Task: estimate the ML-r2SCAN result for Ti5Mn5Co5Sn3Pb2 [Pmmm].
Answer: plasma frequency 2.45 eV

Task: estimate the ML-r²SCAN+rVV10 with HSE06 band edges result for the Sb2S3(100) [Pnma]/PtP2(100) [Pa-3] heterointerface.
Answer: valence offset (film less substrate) -0.39 eV

Q: What does ML-DD-r²SCANH with spin-orbit coupling give for Li4Ag5PCd4In8Ga2S24 [P-4]?
A: The estimated band gap is 1.85 eV.

Q: What does ML-r²SCAN+rVV10 give for rhombohedral Sc4SbO3 [R-3m, #166]?
A: The shear modulus is 59 GPa.

Q: What does ML-r2SCAN give for a neutral Si vacancy in Mg2SiC5 [Cm] (Si-rich)?
A: The formation energy is 1.88 eV.

Q: What does ML-r²SCAN with HSE06's shift give for amorphous Ge28Sb22Se24Te26 (remark: a learned potential made the glass; this method failed a lab check)?
A: The estimated Tauc gap is 0.62 eV.

Task: estimate the ML-r2SCAN result for orthorhombic Li2BaI4 [Cccm, #66].
Answer: hole mass 1.34 m_e

Task: estimate the ML-r2SCAN result for rhombohedral YMg2In3PN7 [R-3m, #166].
Answer: electronic permittivity 6.59

Q: What does ML-r²SCAN+rVV10 give for amorphous Ta62Ti33Sc5 oxide (remark: a learned potential made the glass)?
A: The formation energy is -3.14 eV/atom.

Q: What does ML-r²SCAN+rVV10 with HSE06 band edges give for I4/mmm In(101) on I41/amd YVO4(100) (remark: this method failed a lab check)?
A: The electron barrier is 0.30 eV.

Task: estimate the ML-HSE06 result for rhombohedral CaNi4Sb2 [R-3m, #166].
Answer: estimated band gap 0.00 eV

Q: What does ML-r²SCAN+rVV10 with HSE06 band edges give for the monolayer GaTe/Pd(100) interface (remark: this method failed a lab check)?
A: The electron barrier is 0.98 eV.

Task: estimate the ML-r2SCAN result for triclinic LiMnBe9TlZn3Se14 [P-1, #2].
Answer: mean electron effective mass 1.35 m_e

Q: What does ML-r2SCAN give for a (0001) slab of hexagonal V3PSi2 [P63/mmc, #194]?
A: The work function is 4.74 eV.

Q: What does ML-HSE06 give for Ti on Al's site in Al4B6O15 [R3] (remark: further charges may be stable)?
A: The transition level above valence band (0/-1) is 6.06 eV.

Q: What does ML-r²SCAN+rVV10 with HSE06 band edges give for the Se_{Ge} defect in orthorhombic Ba2GeSe4 [Ama2, #40] (in the growth that favours it most) (remark: further charges may be stable)?
A: The formation energy with Fermi level in mid gap is 1.74 eV.

Task: estimate the ML-HSE06 result for SmHgMo2O8 [P-1] (remark: without LO-TO splitting).
Answer: highest zone-center phonon frequency 986 cm-1

Task: estimate the ML-r²SCAN+rVV10 result for amorphous Zn45Si29P26 oxide (remark: a learned potential made the glass).
Answer: density 3.44 g/cm³

Q: What does ML-r2SCAN give for a (011) slab of orthorhombic La2Pd2Mg [Immm, #71]?
A: The work function is 2.73 eV.

Q: What does ML-r2SCAN give for rhombohedral K3Ni3Sb2 [R-3m, #166]?
A: The shear modulus is 12.5 GPa.

Q: What does ML-HSE06 give for interstitial S in Na2LaPuS4 [P2/m] (remark: further charges may be stable)?
A: The transition level above valence band (+1/0) is 0.24 eV.

Task: estimate the ML-r2SCAN result for amorphous B10Fe75P12Zr3 (remark: a learned potential made the glass).
Answer: formation energy -0.08 eV/atom

Task: estimate the ML-HSE06 + SOC result for the In0.875Ga0.125As/GaAs0.4375Sb0.5625 heterojunction grown on InP(001) (remark: this method failed a lab check).
Answer: hole barrier from the first layer into the second -0.32 eV

Task: estimate the ML-r2SCAN result for the (041) surface of Sr3HfGe5O11 [Cmmm].
Answer: surface energy 0.57 J/m2